Estimates from a network trained on simulations for real and hypothetical materials (not calculations):

Q: What does ML-r2SCAN+rVV10 with HSE06 band edges give for a N(O) center in SeI₂O₆ in C2/c, no. 15 (remark: further charges may be stable)?
A: The ε(+/0) − E_v is 0.8 eV.

Task: estimate the ML-r2SCAN+rVV10 with HSE06 band edges result for the copper antimony disulfide (100)/bismuth phosphate (101̄0) heterointerface.
Answer: VBM of CuSbS₂ relative to BiPO₄ 3.1 eV

Task: estimate the ML-hybrid DFT (HSE06) result for the (110) surface of Ce₃O₃N₂ in Cmcm, no. 63 (from the bulk band edges).
Answer: IP 4.9 eV

Task: estimate the ML-r2SCAN+rVV10 with HSE06 band edges result for F-43m AlAs(110) on Fm-3m Rb2S(110).
Answer: VBM of AlAs relative to Rb₂S 1.4 eV

Task: estimate the ML-HSE06 with spin–orbit coupling result for Al0.9375Ga0.0625Sb/In0.625Al0.125Ga0.25As on GaSb(001) (remark: this method failed a lab check).
Answer: VBM of Al₀.₉₃₇₅Ga₀.₀₆₂₅Sb relative to In₀.₆₂₅Al₀.₁₂₅Ga₀.₂₅As 0.2 eV

Q: What does ML-DFT (r2SCAN) give for AgVS₄ in P1, no. 1?
A: The effective mass of electrons is 2.4 m₀.

Task: estimate the ML-DFT (r2SCAN) result for the (103) surface of CoNiZnAl in P4mm, no. 99.
Answer: vacuum work function 4.7 eV

Task: estimate the ML-DFT (PBEsol) result for ZrTa₅C₂ in C2/m, no. 12.
Answer: estimated band gap 0.0 eV

Q: What does ML-hybrid DFT (HSE06) give for Sr₃Al₄Te₄O₂₁ in P2₁, no. 4?
A: The estimated band gap is 4.5 eV.

Q: What does ML-DFT (r2SCAN) give for VPd3 on InAlAs2(001)?
A: The interface energy is 0.2 J m-2.

Q: What does ML-hybrid DFT (HSE06) give for an Y(Se) center in BaAg₂GeSe₄ in I222, no. 23 (remark: further charges may be stable)?
A: The ε(0/-) − E_v is 0.4 eV.

Task: estimate the ML-hybrid DFT (HSE06) result for the (011) surface of CsNaMo₃O₁₀ in P1̄, no. 2 (from the bulk band edges).
Answer: IP 8.1 eV